Rough figures, taken from calculations and perturbed at random.

We consider Se for Si in plane 2 (site 3, with 4 Si as neighbours) at a contact of amorphous Ti0.33Si0.67 on Si, sample 1, for which the approximate r2SCAN (VASP, relaxed) change in electron Schottky barrier height is -0.35 eV.
The approximate HSE06 value of the metastable charge-state transition level (2+/3+) under the CBM for the N-Mg pair (N_O–Mg_Ti) in anatase (titanium dioxide) is 1.02 eV.
We consider NiAl on Si(001) (remark: this method failed its lab check), for which the approximate r2SCAN with HSE06 band edges hole barrier height is 0.93 eV.
What does approximate r2SCAN (VASP, on a learned potential's structure, cutoff ev: 450, mesh ang: 32, semicore: True) give for the GB segregation energy E_seg per defect of the Ru (20-21) GB decorated with C on the dilated substitutional site? about 1.53 eV.
The predicted [0 0 1] migration barrier for Co diffusing interstitially in zircon-type ZrSiO4 (I4_1/amd, singly positive, unpaired electrons: 2) (remark: By the program's test, r2SCAN's top is a crossing of two electronic states, and not a smooth saddle), using approximate HSE06, is about 0.73 eV.
The approximate r2SCAN prediction for the [0 1 0] migration barrier of migration of the Mg_Ni–V_Ni pair in orthorhombic nickel monosilicide (Pnma) (remark: 2 of the search's elastic bands or relaxations gave no result, which could hide a lower path) is about 2.7 eV.
The approximate HSE06 result for the Em (3D) of Ca migration by the interstitial mechanism in Al2O3 (R-3c, corundum, charge +2) is 3.63 eV.
For the pairing energy (Mg_Ga′ + P_N× → (Mg_Ga–P_N)′, positive = bound) for Mg on Ga's site next to P on N's site in wurtzite GaN (P63mc) (remark: Mg_Ga–P_N can rearrange into a lower defect), the approximate r2SCAN value is about -0.69 eV.
The approximate r2SCAN functional places the metastable charge-state transition level (2+/3+) referenced to the VBM for the N-F pair (N_O–F_O) in monoclinic zirconia at 0.84 eV.
System: Mg on In's site next to a vacancy of O in bixbyite In2O3 (Ia-3); functional: approximate r2SCAN; lowest calculated energy vs. the NN pair (charge +1, separation 4.98 Å): about 0.39 eV.
